## LHO in P2_1/c
ML-r2SCAN and HSE06 results
maximum polar-mode LO frequency ω_LO: 772 cm⁻¹

## CrLu3O6 in P-1
ML-r²SCAN results
maximum polar-mode LO frequency ω_LO: 695 cm⁻¹

## CuErS2 in Pnma
ML-r²SCAN results
maximum polar-mode LO frequency ω_LO: 358 cm⁻¹

## MnMg2CaF8 in I-4
ML-r2SCAN+U and HSE06 results
maximum polar-mode LO frequency ω_LO: 586 cm⁻¹

## PrEr2Ag3Te6 in P-421m
ML-r2SCAN and r2SCAN+rVV10 results
maximum polar-mode LO frequency ω_LO: 167 cm⁻¹

## NbTaCu6S8 in P-4m2
ML-r2SCAN+rVV10 and r2SCAN results
maximum polar-mode LO frequency ω_LO: 448 cm⁻¹

## AlAuS2 in R-3m
ML-r²SCAN results
maximum polar-mode LO frequency ω_LO: 477 cm⁻¹

## GaCo2Ta2Sb in I-42d
ML-r2SCAN+rVV10 and r2SCAN results
maximum polar-mode LO frequency ω_LO: 324 cm⁻¹